LiBaLaS₃ (Cmcm, no. 63) by ML-r2SCAN → conduction-band effective mass 0.59 m_e